| Crystal | Space group | Functional | High-frequency dielectric constant |
|---|---|---|---|
| Na<sub>2</sub>InPO<sub>4</sub>F<sub>4</sub> | C2 | ML-r²SCAN | 2.20 |